These calculated values have been blurred a little, so none is exact

approximate HSE run on c-diindium trioxide, Mo-Mg pair (MoIn–MgIn) finished: binding energy of the complex (Mg(In)′ + Mo(In)^••• → (Mg(In)–Mo(In))^••, positive if bound) = 1.17 eV
approximate HSE run on cubic Y2O3 (Ia-3), N on O's site next to a vacancy of Y finished: binding energy of the complex (N(O)^× + V(Y)′′′ → (N(O)–V(Y))′′′, positive if bound) = 0.51 eV
approximate HSE run on low quartz (silicon(IV) oxide), oxygen divacancy (VO–VO) finished: binding energy of the complex (neutral defects, positive if bound) = 0.84 eV
approximate HSE run on alpha-Al2O3 (R-3c), C on O's site next to Ti on Al's site (remark: C_O–Ti_Al(+4) may not be converged) finished: binding energy of the complex (C(O)^••• + Ti(Al)^• → (C(O)–Ti(Al))^••••, positive if bound) = -1.23 eV
approximate HSE run on 4H-carborundum, Si-Cl pair (SiC–ClC) finished: binding energy of the complex (Cl(C)^•• + Si(C)^× → (Cl(C)–Si(C))^••, positive if bound) = 0.05 eV
approximate HSE run on zinc-blende Si0.5Ge0.5, O-B pair (O(i)–B(Si)), an ordered alloy (remark: B_Si(-1) can rearrange into a lower defect) finished: binding energy of the complex (B(Si)′ + O(i)^× → (B(Si)–O(i))′, positive if bound) = -0.12 eV
approximate HSE run on monoclinic ordered Hf0.5Zr0.5O2 (Pc), Y-N pair (YHf–NO), an ordered alloy finished: binding energy of the complex (N(O)^•••• + Y(Hf)′ → (N(O)–Y(Hf))^•••, positive if bound) = 1.19 eV
approximate HSE run on baddeleyite-type hafnium(IV) oxide, Li-Sc pair (Li(i)–Sc(Hf)) finished: binding energy of the complex (neutral defects, positive if bound) = 5.5 eV
approximate HSE run on c-elemental silicon, O-Se pair (O(i)–Se(Si)) finished: binding energy of the complex (EF at the VBM, positive if bound) = 0.52 eV
approximate HSE run on wurtzite aluminium nitride (P63mc), vacancy-O pair (VN–ON) finished: binding energy of the complex (O(N)^• + V(N)^× → (O(N)–V(N))^•, positive if bound) = -0.03 eV
approximate HSE run on wurtzite GaN (P63mc), S on N's site next to interstitial H finished: binding energy of the complex (neutral defects, positive if bound) = 1.17 eV
approximate HSE run on molybdenite (moly disulfide) (P63/mmc), W-N pair (WMo–NS) finished: binding energy of the complex (N(S)′ + W(Mo)^× → (N(S)–W(Mo))′, positive if bound) = -0.24 eV
approximate HSE run on zinc-blende GaAs (F-43m), Ga on As's site next to interstitial H finished: binding energy of the complex (Ga(As)′ + H(i)^• → (Ga(As)–H(i))^×, positive if bound) = 1.28 eV
approximate HSE run on B4 zinc monoxide, N-Cu pair (NO–CuZn) finished: binding energy of the complex (EF at midgap, positive if bound) = 0.29 eV
approximate HSE run on baddeleyite (zirconium(IV) oxide), Sc-N pair (ScZr–NO) (remark: N_O–Sc_Zr(+4) may not be converged) finished: binding energy of the complex (N(O)^••••• + Sc(Zr)′ → (N(O)–Sc(Zr))^••••, positive if bound) = 1.39 eV
approximate HSE run on cubic carbon (Fd-3m), O-Mg pair (OC–MgC) finished: binding energy of the complex (Mg(C)^× + O(C)^• → (Mg(C)–O(C))^•, positive if bound) = 4.28 eV
approximate HSE run on β-Si3N4 (P63/m), P on Si's site next to Si on N's site (remark: P_Si–Si_N(+2) can rearrange into a lower defect; the host may rearrange around P_Si–Si_N(+2); P_Si–Si_N can rearrange into a lower defect) finished: binding energy of the complex (P(Si)^• + Si(N)^• → (P(Si)–Si(N))^••, positive if bound) = 0.38 eV
approximate HSE run on beta-gallium sesquioxide (C2/m), In-C pair (InGa–CO) finished: binding energy of the complex (C(O)^× + In(Ga)^× → (C(O)–In(Ga))^×, positive if bound) = -0.98 eV
approximate HSE run on diamond-cubic germanium, In–vacancy pair (VGe–InGe) finished: binding energy of the complex (neutral defects, positive if bound) = 1.57 eV
approximate HSE run on rutile tin(IV) oxide, Ga-Al pair (GaSn–AlSn) finished: binding energy of the complex (Al(Sn)′ + Ga(Sn)′ → (Al(Sn)–Ga(Sn))′′, positive if bound) = -0.7 eV